Calculated results with some random noise added

monoclinic ZrO2 in P21/c, N_O-Sr_Zr complex by approximate HSE06 => binding energy (positive if they attract) (N_O(-1) + Sr_Zr(-2) → N_O–Sr_Zr(-3)) -0.86 eV
bixbyite In2O3, Zn occupying one In site directly beside C occupying one O site by approximate HSE06 (remark: C_O–Zn_In(+5) may not be converged; C_O(+6) may not be converged; the host may rearrange around Zn_In(+1)) => binding energy (positive if they attract) (Fermi level at the host's own trapped hole's level) 2.65 eV
monoclinic HfO2, H interstitial and La on the Hf sublattice side by side by approximate HSE06 => energy lowering upon pairing, La_Hf(-1) + H_i(-1) → La_Hf–H_i(-2) 0.33 eV
silicon, chlorine atom at an interstitial site beside a tin atom occupying a silicon site by approximate HSE06 => binding energy (positive if they attract) (Sn_Si(0) + Cl_i(0) → Sn_Si–Cl_i(0)) 0 eV
wurtzite GaN in P63mc, Cd on Ga's site next to a vacancy of Ga by approximate HSE06 (remark: Cd_Ga–v_Ga(0) can rearrange into a lower defect; the host may rearrange around Cd_Ga–v_Ga(0); Cd_Ga–v_Ga can rearrange into a lower defect) => binding energy associated with Cd_Ga(-1) + v_Ga(+1) → Cd_Ga–v_Ga(0) 1.39 eV
periclase (MgO), vacant O site next to a V_O vacancy by approximate HSE06 => binding energy (positive if they attract) (v_O(0) + v_O(+1) → v_O–v_O(+1)) 0.98 eV
β-Ga2O3, Al on Ga's site next to Al on Ga's site by approximate HSE06 => complex binding energy, Al_Ga(0) + Al_Ga(0) → Al_Ga–Al_Ga(0) 0.31 eV
wurtzite AlN, Li_Al-Sc_Al complex by approximate HSE06 => binding energy at E_F = mid-gap -0.11 eV